The (001) surface of CaMg14TiO16 (space group Pmmm) was studied in ML-r²SCAN, where its N adsorption energy (r2SCAN) equals -0.33 eV.
Within ML-r²SCAN, BaBeMo₃O₈ (space group P3m1) (temperature: 300) is found to have a directionally averaged lattice thermal conductivity κl at 300 K for a monoisotopic composition (Peierls–Boltzmann equation, r2SCAN) of 6.2 W/mK.
Ti₃CN (space group R3̄) was studied in ML-r2SCAN, quasi-harmonic to first order, where its mean linear thermal expansion coefficient at 300 K from r2SCAN equals 5.7 ppm/°C.
Ba₄As₂FCl (space group P2/m) was studied in ML-r2SCAN+rVV10, where its conduction-band effective mass equals 0.49 m₀.
the PdAl₃(0 1 0) surface (space group Cmcm) was studied in ML-r²SCAN, where its surface energy σ equals 1.15 J/m².
a Ta₂Se contact to GaN(0001̄) was studied in ML-r²SCAN, where its interface energy E_int equals 0.63 J/m².
Within ML-HSE, the Ca₄Ni₄Sn₃PbO₁₆(0 1 0) surface (space group Fdd2) (from the bulk band edges) is found to have an ionization potential (IP) of 6.58 eV.
Fm-3m Cu(100) on C2/c Lu2SiO5(11-1) was studied in ML-r2SCAN+rVV10 with HSE06 band edges (remark: this method failed a lab check), where its n-type barrier height equals 2.47 eV.
amorphous Si₆₃N₃₇ (2.450 g/cc) was studied in ML-r2SCAN+rVV10 (remark: a learned potential made the glass), where its Young's modulus equals 156 GPa.
Within ML-r2SCAN+rVV10, Ba₂DyTaO₆ (space group I422) is found to have an ε(0) of 33.9.
Within ML-r2SCAN with HSE06's shift, amorphous (HfO₂)₀.₄₉₁(ZrO₂)₀.₃₆₆(P₂O₅)₀.₁₄₃ (remark: a learned potential made the glass; this method failed a lab check) is found to have an estimated Tauc gap of 5.47 eV.
a EuSi₂ contact to Si(110), with W segregation was studied in ML-r2SCAN with HSE06 band edges (remark: this method failed a lab check), where its n-type barrier height equals 0.53 eV.
Within ML-r²SCAN, GaCoB₂ (space group P4/nmm) is found to have a formation enthalpy of -0.02 eV per atom.
Within ML-r2SCAN+rVV10 with HSE06 band edges, the cubic La(110)/InGa₃N₄(010) [wurtzite (11-20)] interface (remark: this method failed a lab check) is found to have an n-type barrier height of 0.33 eV.
Within ML-HSE06, on the structure from r2SCAN+rVV10, wolframite-type GaNbO₄ is found to have an ε∞ (HSE06) of 4.71.
Ba in W at 900 K was studied in ML-r²SCAN, where its Gibbs free energy of grain boundary segregation equals -3.05 eV.
Within ML-r2SCAN+rVV10 with HSE06 band edges, 1L ZrSe₂ supported on AuIn₂(111) (remark: this method failed a lab check) is found to have an n-type barrier height of 0.24 eV.
Within ML-r2SCAN with HSE06 band edges, V_{Mo} in Li₄MoO₅ (space group P1̄) (at the chemical potential limit most favorable to the defect) (remark: further charges may be stable) is found to have a defect formation enthalpy with the Fermi energy at midgap of 5.65 eV.
Within ML-HSE06 + spin-orbit coupling, the junction between AlₓGa₁₋ₓAs (x = 0.5625) and Si₁₋ₓGeₓ (x = 0.6875) on GaAs(110) (remark: this method failed a lab check) is found to have a valence band step from Si₀.₃₁₂₅Ge₀.₆₈₇₅ to Al₀.₅₆₂₅Ga₀.₄₃₇₅As of -0.73 eV.
Within ML-r2SCAN+rVV10, P₈H₁₀BrNSc₃ (space group P1̄) is found to have a conduction-band effective mass of 3.4 m₀.
Within ML-r2SCAN with HSE06's shift, amorphous (La₂O₃)₀.₄₇(Al₂O₃)₀.₄₄(Nb₂O₅)₀.₀₉ (remark: a learned potential made the glass; this method failed a lab check) is found to have an estimated Tauc gap of 4.95 eV.
Co₃(C₂O₄)(AlO₃)₂ (space group C2/m) (T = 300 K) was studied in ML-r2SCAN+U, where its monoisotopic lattice thermal conductivity equals 8.4 W/mK.
BeScBO₄ (space group I4̄) was studied in ML-r2SCAN, quasi-harmonic to first order, where its mean linear thermal expansion coefficient at 300 K from r2SCAN equals 3.3 ppm/°C.
Within ML-r²SCAN, WO2F2 (space group R3c) is found to have an estimated band gap Eg of 3.92 eV.
Within ML-HSE06 + spin-orbit coupling, the junction between CdSe and CdTe on InP(110) (remark: this method failed a lab check) is found to have a conduction band step from CdSe to CdTe of 0.56 eV.
a Nb₃Au contact to c-BN(110) was studied in ML-r2SCAN with HSE06 band edges (remark: this method failed a lab check), where its n-type barrier height equals 3.00 eV.
Within ML-HSE, the (110) surface of CaHg2O3 (space group C2/c) (from the bulk band edges) is found to have an ionization potential (IP) of 6.08 eV.
Fe2SiO4 (space group R3m) was studied in ML-r²SCAN, where its electronic contribution to the dielectric constant from r2SCAN equals 4.49.
a NbCrN contact to SiGe(110) was studied in ML-r2SCAN with HSE06 band edges (remark: this method failed a lab check), where its n-type barrier height equals 0.65 eV.
a Lu₅Si₃ contact to Si(111), with Hf segregation was studied in ML-r2SCAN with HSE06 band edges (remark: this method failed a lab check), where its n-type barrier height equals 0.22 eV.
NbCoRhGa (space group F4̄3m) was studied in ML-r²SCAN, where its ωp equals 1.13 eV.
Within an ML model of a dielectric-dependent hybrid + spin-orbit coupling, the junction between CaₓPb₁₋ₓHfO₃ (x = 0.5) and KTaₓSb₁₋ₓO₃ (x = 0.75) on LaInO₃(001) (remark: this method failed a lab check) is found to have a valence band step from KTa₀.₇₅Sb₀.₂₅O₃ to Ca₀.₅Pb₀.₅HfO₃ of 1.03 eV.